- LiI(111) (Fm-3m)/BAs(110) (F-43m) junction: ML-r²SCAN+rVV10 (remark: this method failed a lab check) W_sep 0.31 J m⁻²
- Pr2O3(0001) (P-3m1)/PbBrF(001) (P4/nmm) junction: ML-r²SCAN+rVV10 (remark: this method failed a lab check) W_sep 0.38 J m⁻²
- TaP(101) (I41md)/NiAl(110) (Pm-3m) junction: ML-r²SCAN+rVV10 (remark: this method failed a lab check) W_sep 2.97 J m⁻²
- MoSe2(0001) (P63/mmc)/CaAl4O7(100) (C2/c) junction: ML-r²SCAN+rVV10 (remark: this method failed a lab check) W_sep 0.33 J m⁻²
- Bi2S3(100) (Pnma)/CuGaS2(101) (I-42d) junction: ML-r²SCAN+rVV10 (remark: this method failed a lab check) W_sep 0.43 J m⁻²
- LaOBr(001) (P4/nmm)/SnTe(100) (Fm-3m) junction: ML-r²SCAN+rVV10 (remark: this method failed a lab check) W_sep 0.26 J m⁻²
- K2S(111) (Fm-3m)/Bi4Ge3O12(110) (I-43d) junction: ML-r²SCAN+rVV10 (remark: this method failed a lab check) W_sep 0.79 J m⁻²
- Ti2O3(11-20) (R-3c)/CuAlS2(101) (I-42d) junction: ML-r²SCAN+rVV10 (remark: this method failed a lab check) W_sep 1.26 J m⁻²
- Zr5Si3(10-10) (P63/mcm)/ZnF2(100) (P42/mnm) junction, coincidence cell 4: ML-r²SCAN+rVV10 (remark: this method failed a lab check) W_sep 2.81 J m⁻²
- VB(010) (Cmcm)/ScPd3(111) (Pm-3m) junction: ML-r²SCAN+rVV10 (remark: this method failed a lab check) W_sep 4.05 J m⁻²
- P4/mmm CoPt(001) on P-3m1 La2O3(0001), fit 2: ML-r²SCAN+rVV10 (remark: this method failed a lab check) W_sep 1.53 J m⁻²
- BiAlO3(11-20) (R3c)/Ca4As2O(001) (I4/mmm) junction: ML-r²SCAN+rVV10 (remark: this method failed a lab check) W_sep 1.39 J m⁻²
- CsO(010) (Immm)/PbClF(001) (P4/nmm) junction: ML-r²SCAN+rVV10 (remark: this method failed a lab check) W_sep 0.32 J m⁻²
- Si3N4(10-10) (P31c)/HoNiSb(110) (F-43m) junction, coincidence cell 2: ML-r²SCAN+rVV10 (remark: this method failed a lab check) W_sep 2.42 J m⁻²
- LiO(0001) (P63/mmc)/Al2O3(01-12) (R-3c) junction: ML-r²SCAN+rVV10 (remark: this method failed a lab check) W_sep 1.11 J m⁻²
- Fd-3m LaPt2(111) on I4/mmm Ba4As2O(001): ML-r²SCAN+rVV10 (remark: this method failed a lab check) W_sep 1.33 J m⁻²
- Ru(0001) (P63/mmc)/TiN(100) (Fm-3m) junction: ML-r²SCAN+rVV10 (remark: this method failed a lab check) W_sep 2.78 J m⁻²
- MgPd(110) (Pm-3m)/TiRe(110) (Pm-3m) junction: ML-r²SCAN+rVV10 (remark: this method failed a lab check) W_sep 3.51 J m⁻²
- F-43m ErNiSb(110) on I-42d CuInTe2(110): ML-r²SCAN+rVV10 (remark: this method failed a lab check) W_sep 1.70 J m⁻²
- WC(10-10) (P-6m2)/LiPd(0001) (P-6m2) junction: ML-r²SCAN+rVV10 (remark: this method failed a lab check) W_sep 3.66 J m⁻²
- Ti2AlN(0001) (P63/mmc)/Ba3TiS5(001) (I4/mcm) junction: ML-r²SCAN+rVV10 (remark: this method failed a lab check) W_sep 1.67 J m⁻²
- SmRh(110) (Pm-3m)/CaB2O4(001) (Pbcn) junction: ML-r²SCAN+rVV10 (remark: this method failed a lab check) W_sep 0.80 J m⁻²
- SnTe(100) (Fm-3m)/CaSe(100) (Fm-3m) junction: ML-r²SCAN+rVV10 (remark: this method failed a lab check) W_sep 0.52 J m⁻²
- P6/mmm TaB2(0001) on Pnma Sb2S3(100): ML-r²SCAN+rVV10 (remark: this method failed a lab check) W_sep 2.97 J m⁻²